Learned estimates of DFT results (not calculations)

Formula	Symmetry	Method	Result
Pt5AlSb (platinum aluminum antimonide)	P4/mmm, tetragonal	ML-r²SCAN	optical reflectivity R at 450 nm 63.7 %
nickel selenite	Pnma, orthorhombic	ML-r²SCAN+U	d(log moment)/d(log volume) 0.07
VNaP2S6	R-3m, rhombohedral	ML-r²SCAN	Debye temperature 275 K
NbAl3B2 (niobium aluminum boride)	P-1, triclinic	ML-r²SCAN	volume per atom 12.6 Å³/atom